Machine-learned estimates follow: all values approximate what the named method would give, and none is a calculation or measurement. Some random noise has been added.

Q: What is the estimated r2SCAN segregation energy per atom (most stable interface position minus a position inside the semiconductor) for a substitutional Te atom at the interface between Cr3Si (A15) and Si(001) (remark: an idealized interface)? A: -1.8 eV.
This section concerns an extra Nb atom between lattice sites at the interface of TaAl3 on Si(001) (remark: an idealized interface), whose minimum segregation energy (interface minus semiconductor interior, at the most favourable site) in estimated r2SCAN is about -2.0 eV.
Turning to an interstitial Na atom at the boundary between Ge(110) and a film of GdSi (remark: an idealized interface), the estimated r2SCAN interface segregation energy amounts to about -1.8 eV.
The estimated r2SCAN result for the bulk-to-interface transfer energy (dopant energy at the best interface site minus that in the semiconductor) of amorphous Si0.6Ca0.4O1.16N0.29 on SiGe(001) with an interstitial Pt atom at the interface (remark: an idealized interface; a learned potential made the glass) is -0.8 eV.
The estimated r2SCAN number for the dopant segregation energy of an interface between ZrCr2 (relaxed from COD 1524738) and Si(001) containing Zn at an interstitial site (remark: an idealized interface) is about -2.09 eV.
When the Re/SiGe(001) interface with B at a site normally held by Si (remark: an idealized interface) is treated with estimated r2SCAN, the energy of segregation (dopant at the optimal interface site minus dopant in the semiconductor) is -1.62 eV.
We report the estimated r2SCAN segregation energy (dopant energy at the best interface site minus that inside the semiconductor) for a single Mo interstitial at the interface of SiGe(001) with an overlayer of Cr (remark: an idealized interface) as about -2.06 eV.
Estimated segregation energy (negative when the best interface site is more stable than a site inside the semiconductor) for the Lu/Si(111) heterointerface hosting the Sb-on-Si substitution (remark: an idealized interface) (estimated r2SCAN): about -1.3 eV.
The estimated r2SCAN value of the dopant segregation energy (positive if the dopant prefers the semiconductor interior to every interface site) for vanadium at an interstitial site sitting between the Yb3Si5 film and the Ge(001) surface (remark: an idealized interface) is -1.63 eV.
Entry for YGe on Si(111) with C on the Si sublattice at the interface (remark: an idealized interface): estimated r2SCAN dopant segregation energy = about -1.0 eV.
At the estimated r2SCAN level, the bulk-to-interface transfer energy (dopant energy at the best interface site minus that in the semiconductor) for a substitutional Mg atom sitting between the amorphous La2O3 film and the Si(001) surface (remark: an idealized interface; a learned potential made the glass) is -1.6 eV.
Based on estimated r2SCAN, the interfacial dopant segregation energy for an interface between V5Si3 (relaxed from COD 1539602) and SiGe(001) containing a single Co interstitial (remark: an idealized interface) is estimated at -2.95 eV.
For Te on a host lattice site at the plane of contact between Sc2Pt and Si(110) (remark: an idealized interface), the dopant segregation energy at the estimated r2SCAN level of theory is -2.5 eV.
With the estimated r2SCAN functional, the segregation energy (dopant energy at the best interface site minus that inside the semiconductor) for the amorphous Y2O3/SiGe(001) interface with an interstitial Zn atom (remark: an idealized interface; a learned potential made the glass) works out to -2.0 eV.
We consider Na at an interstitial site at the interface of TiNi2Ga (relaxed from COD 1522461) on Si(001) (remark: an idealized interface), for which the estimated r2SCAN best-site segregation energy is -0.3 eV.
